ML-r2SCAN+rVV10 predicts that NaAgI2 (P4/mmm, No. 123) has a hole eff. mass of 0.61 m_e.
ML-r2SCAN+U predicts that MoV2O7 (C2, No. 5) has a hole eff. mass of 3.4 m_e.
ML-r2SCAN+rVV10 predicts that InCl2Br (C2/m, No. 12) has a hole eff. mass of 2.47 m_e.
ML-r2SCAN+rVV10 predicts that ordered Mg0.2Hg0.8S (I-4m2, No. 119) has a hole eff. mass of 0.88 m_e.
ML-r2SCAN, averaged at 300 K, over all directions gives CsRb2LaF6 (C2/m, No. 12) a mean hole effective mass mh* of 8.9 m_e.
ML-DFT (r2SCAN) predicts that KRbO (Cmce) has a hole eff. mass of 5.4 m_e.
ML-DFT (r2SCAN) predicts that YAu2ScO4 (P-3m1) has a hole eff. mass of 1.14 m_e.
ML-DFT (r2SCAN) gives Gd2Th2UO10 (R-3m, No. 166) a hole eff. mass of 1.93 m_e.
ML-r2SCAN+rVV10 predicts that Cs2CeYS4 (P2/m, No. 10) has a hole eff. mass of 34 m_e.
ML-r2SCAN+rVV10 gives C12H9Br2NO2S (P-1, No. 2) a hole eff. mass of 7.8 m_e.
ML-r2SCAN+rVV10 gives CuMnGaS3 (I-42d, No. 122) a hole eff. mass of 1.98 m_e.
ML-r2SCAN+U gives KSnF3 (I4/mcm, No. 140) a hole eff. mass of 1.58 m_e.